Estimates, from a fitted model

# ML-estimated lattice constant a [Å]; ML-estimated Hill shear modulus [GPa]; ML-estimated average atomic volume [Å³ per atom]
V2.6SiMo0.4 [Pm-3n], 5.721, 101, 13.38
SrGeB2O6 [R-3], 4.791, 63, 10.78
PdRb2N2 [P-3m1], 6.279, 14.4, 22.9
TbNaK2F6 [Fm-3m], 8.87, 21.2, 16.60
Co3Y5 [P63/mcm], 8.43, 19.8, 23.3
Mn0.361Ho0.019Pb0.43Bi2.19Te4 [R-3m], 4.404, 19.3, 32.7
Cd0.5Mg0.5CS3 [R-3c], 5.564, 17.9, 19.27
Ca0.9506O0.0294Fe4Sb12.08 [Im-3], 9.27, 52, 22.4
Cu2CoGeSe4 [I-42m], 5.596, 25.7, 21.4
Zr0.92Ti0.08Zn2 [Fd-3m], 7.91, 61, 16.76
Ba1.52Sr0.48IrO4 [I4/mmm], 4.447, 51, 15.16
Er3Zr [I4/mmm], 3.698, 28.0, 28.6
NiRh2SiB [P4/mmm], 5.562, 86, 11.34
Cu3TmSr2O6 [P4/mmm], 3.848, 54, 13.33
TbNi4As2 [P42/mnm], 7.52, 64, 14.16
Ni7Ce2Ge3 [P6/mmm], 5.719, 54, 15.01